formula  space group  theory  remark  estimated VBM–CBM gap [eV]
SmAgPb  P6₃mc  ML-HSE06 hybrid DFT  4f levels left out  0.0
MgZnAl₄As₄Te₂  P4/m  ML-HSE06 hybrid DFT  -  2.0
NaAg₂SbSeS₃  P2₁/c  ML-HSE06 hybrid DFT  -  1.6
AlMgO₅  P1̄  ML-HSE06+D3  -  4.7
Os₃As₂S₄  P2₁/c  ML-HSE06 hybrid DFT  -  1.1
BaMg₈Cd₂₃S₃₂  P4̄2m  ML-HSEsol  -  2.6
Ba₄HfGe₂O₁₀  Cmce  ML-HSE06 hybrid DFT  -  5.4
Li₂PdSn  F4̄3m  ML-HSE06 hybrid DFT  -  0.0
Sr2SiSe4  P21/m  ML-HSE06 hybrid DFT  -  3.1
MgZnBeS₃  Pca2₁  ML-HSE06 hybrid DFT  -  4.5
CaPdZn₂Ge  Imm2  ML-HSE06 hybrid DFT  -  0.0
Ba₂SrPbCl₈  I4/mmm  ML-HSE06 hybrid DFT  -  5.3
C₁₂H₈CoP₂O₆  R3m  ML-HSE06 hybrid DFT  -  3.6
Pd₅IrTe₁₂  C2/m  ML-HSE06 hybrid DFT  -  0.0
Li₄SnTeS₃  Aea2  ML-HSEsol  -  2.8
Sc7HfV7O28(CO4)  Fmm2  ML-HSE06 hybrid DFT  -  4.0